Machine-learning estimates, not calculations

| Crystal | Symmetry | System | Functional | Result |
|---|---|---|---|---|
| zinc-blende CdTe | F-43m | C on Te's site next to Fe on Cd's site | ML-HSE06 | binding energy Eb (> 0 is attractive) for C(Te)[2−] + Fe(Cd)[+] → (C(Te)–Fe(Cd))[−] 0.75 eV |
| AlN | - | N-In pair (N(i)–In(Al)) | surrogate HSE06 | binding energy Eb (> 0 is attractive) for In(Al)[0] + N(i)[+] → (In(Al)–N(i))[+] -0.2 eV |
| monoclinic HfO2 | P21/c | interstitial H next to interstitial vanadium (V, which isn't a vacancy) | ML-estimated HSE06 | binding energy Eb (> 0 is attractive) for neutral defects 2.4 eV |
| GaN | - | Lu-C pair (Lu(Ga)–C(Ga)) | estimated HSE06 | binding energy Eb (> 0 is attractive) for C(Ga)[+] + Lu(Ga)[0] + e⁻ → (C(Ga)–Lu(Ga))[0] 0.7 eV |
| wurtzite BeO | P63mc, no. 186 | Hf-Ca pair (Hf(Be)–Ca(Be)) | ML-HSE06 | binding energy Eb (> 0 is attractive) for Ca(Be)[2−] + Hf(Be)[2−] → (Ca(Be)–Hf(Be))[4−] 0.58 eV |
| beta-Ga2O3 | - | P-Ca pair (P(O)–Ca(Ga)) | ML-estimated HSE06 | binding energy Eb (> 0 is attractive) for Fermi level in the middle of the gap 0.94 eV |
| diamond (C) | - | Cl-Au pair (Cl(i)–Au(C)) | estimated HSE06 | binding energy Eb (> 0 is attractive) for Au(C)[−] + Cl(i)[+] → (Au(C)–Cl(i))[0] 3.77 eV |
| alpha-quartz SiO2 | P3221, no. 154 | P-Ga pair (P(O)–Ga(Si)) | ML-estimated HSE06 | binding energy Eb (> 0 is attractive) for Ga(Si)[+] + P(O)[3+] → (Ga(Si)–P(O))[4+] 5.92 eV |
| InGaZnO4 | P2/m, no. 10 | Y-Ge pair (Y(Ga)–Ge(In)), an ordered alloy | surrogate HSE06 | binding energy Eb (> 0 is attractive) for Fermi level at the conduction band minimum 0.18 eV |
| ZnTe | - | Ta-C pair (Ta(Zn)–C(Te)) | surrogate HSE06 | binding energy Eb (> 0 is attractive) for Fermi level at the valence band maximum 0.57 eV |
| h-BN | P63/mmc, no. 194 | Ti-S pair (Ti(B)–S(N)) | ML-predicted HSE06 | binding energy Eb (> 0 is attractive) for S(N)[0] + Ti(B)[−] → (S(N)–Ti(B))[−] 1.63 eV |
| InP | - | La-Be pair (La(In)–Be(In)) | estimated HSE06 | binding energy Eb (> 0 is attractive) for Be(In)[−] + La(In)[0] → (Be(In)–La(In))[−] 0.2 eV |
| alpha-Al2O3 | R-3c | Be on Al's site next to La on Al's site | ML-HSE06 | binding energy Eb (> 0 is attractive) for neutral defects 0.95 eV |
| Si | - | Bi-Al pair (Bi(Si)–Al(Si)) | estimated HSE06 | binding energy Eb (> 0 is attractive) for Al(Si)[−] + Bi(Si)[+] → (Al(Si)–Bi(Si))[0] 0.67 eV |
| tetragonal GeO2 | - | Li-Li pair (Li(i)–Li(i)) | surrogate HSE06 | binding energy Eb (> 0 is attractive) for neutral defects -0.09 eV |
| 4H-SiC | - | O-Cl pair (O(C)–Cl(Si)) | ML-HSE06 | binding energy Eb (> 0 is attractive) for Cl(Si)[0] + O(C)[0] → (Cl(Si)–O(C))[0] 3.61 eV |
| HfZrO4 | Pc, no. 7 | Co-As pair (Co(i)–As(O)), an ordered alloy | ML-HSE06 | binding energy Eb (> 0 is attractive) for As(O)[5+] + Co(i)[2+] → (As(O)–Co(i))[7+] -1.11 eV |
| cubic Y2O3 | Ia-3, no. 206 | H-Ni pair (H(i)–Ni(Y)) | estimated HSE06 | binding energy Eb (> 0 is attractive) for Fermi level at the conduction band minimum -0.52 eV |
| tetragonal rutile SnO2 | - | Mg-C pair (Mg(Sn)–C(O)) | estimated HSE06 | binding energy Eb (> 0 is attractive) for C(O)[2+] + Mg(Sn)[2−] → (C(O)–Mg(Sn))[0] 2.46 eV |
| β-Si3N4 | P63/m, no. 176 | Zr-S pair (Zr(Si)–S(N)) | ML-estimated HSE06 | binding energy Eb (> 0 is attractive) for S(N)[−] + Zr(Si)[−] → (S(N)–Zr(Si))[2−] 0.69 eV |
| 2H-WSe2 | P63/mmc | Mn on W's site next to interstitial Cr | ML-estimated HSE06 | binding energy Eb (> 0 is attractive) for Mn(W)[−] + Cr(i)[+] → (Mn(W)–Cr(i))[0] 0.89 eV |
| bixbyite In2O3 | - | vacancy-S pair (V(In)–S(O)) | surrogate HSE06 | binding energy Eb (> 0 is attractive) for S(O)[0] + V(In)[−] → (S(O)–V(In))[−] 3.19 eV |
| zircon-type HfSiO4 | - | Sc-As pair (Sc(Si)–As(Si)) | ML-HSE06 | binding energy Eb (> 0 is attractive) for As(Si)[+] + Sc(Si)[0] → (As(Si)–Sc(Si))[+] 0.15 eV |
| Si2N2O | Cmc21 | Ge on Si's site next to Te on N's site | ML-estimated HSE06 | binding energy Eb (> 0 is attractive) for neutral defects 1.36 eV |